{"formula": "AlCs6Sb3", "sg": "P21/m, #11", "case": "at 300 K", "xc": "ML-r2SCAN+rVV10", "κ_lat without phonon-isotope scattering [W m-1 K-1]": 0.4}
{"formula": "VP2Se6", "sg": "P1, #1", "case": "at 300 K", "xc": "ML-r2SCAN meta-GGA", "κ_lat without phonon-isotope scattering [W m-1 K-1]": 4}
{"formula": "Sc2AlTeAuSe4", "sg": "C2, #5", "case": "at 300 K", "xc": "ML-r2SCAN meta-GGA", "κ_lat without phonon-isotope scattering [W m-1 K-1]": 1.0}
{"formula": "InThNbO6", "sg": "P42nm", "case": "at 300 K", "xc": "ML-r2SCAN+U", "κ_lat without phonon-isotope scattering [W m-1 K-1]": 5}
{"formula": "ZnSr4O5", "sg": "Cmcm, #63", "case": "temperature: 300", "xc": "ML-r2SCAN meta-GGA", "isotropic average of the lattice thermal conductivity tensor at room temperature without isotopic disorder (phonon Boltzmann equation, r2SCAN meta-GGA) [W m-1 K-1]": 3}
{"formula": "BiRbCs2O3", "sg": "Pnma, #62", "xc": "ML-r2SCAN+rVV10", "isotropic average of the lattice thermal conductivity tensor at room temperature without isotopic disorder (phonon Boltzmann equation, r2SCAN meta-GGA) [W m-1 K-1]": 0.6}
{"formula": "BiAgCa2Te6", "sg": "P21/c, #14", "case": "at 300 K", "xc": "ML-r2SCAN meta-GGA", "κ_lat without phonon-isotope scattering [W m-1 K-1]": 0.5}
{"formula": "AgCuCs4As2", "sg": "C2/m, #12", "case": "at 300 K", "xc": "ML-r2SCAN+rVV10", "κ_lat without phonon-isotope scattering [W m-1 K-1]": 0.6}
{"formula": "NaS2O7", "sg": "P-1", "case": "at 300 K", "xc": "ML-r2SCAN meta-GGA", "κ_lat without phonon-isotope scattering [W m-1 K-1]": 0.8}
{"formula": "CaAs2", "sg": "I4122, #98", "xc": "ML-r2SCAN meta-GGA", "isotropic average of the lattice thermal conductivity tensor at room temperature without isotopic disorder (phonon Boltzmann equation, r2SCAN meta-GGA) [W m-1 K-1]": 2.6}
{"formula": "MgCaSi2O6", "sg": "C2/c", "case": "at 300 K", "xc": "ML-r2SCAN+U", "κ_lat without phonon-isotope scattering [W m-1 K-1]": 8}
{"formula": "ordered ZnAs0.5P0.5", "sg": "Pca21, #29", "case": "temperature: 300", "xc": "ML-r2SCAN+rVV10", "isotropic average of the lattice thermal conductivity tensor at room temperature without isotopic disorder (phonon Boltzmann equation, r2SCAN meta-GGA) [W m-1 K-1]": 3.0}
{"formula": "GeS4", "sg": "Fdd2", "xc": "ML-r2SCAN meta-GGA", "isotropic average of the lattice thermal conductivity tensor at room temperature without isotopic disorder (phonon Boltzmann equation, r2SCAN meta-GGA) [W m-1 K-1]": 1.0}
{"formula": "PF3", "sg": "Pnma, #62", "case": "at 300 K", "xc": "ML-r2SCAN meta-GGA", "κ_lat without phonon-isotope scattering [W m-1 K-1]": 1.3}
{"formula": "Bi2Ag3Rb3", "sg": "Pbam, #55", "case": "temperature: 300", "xc": "ML-r2SCAN+rVV10", "isotropic average of the lattice thermal conductivity tensor at room temperature without isotopic disorder (phonon Boltzmann equation, r2SCAN meta-GGA) [W m-1 K-1]": 0.4}
{"formula": "ZrScNaS4", "sg": "Imma, #74", "case": "at 300 K", "xc": "ML-r2SCAN meta-GGA", "κ_lat without phonon-isotope scattering [W m-1 K-1]": 3}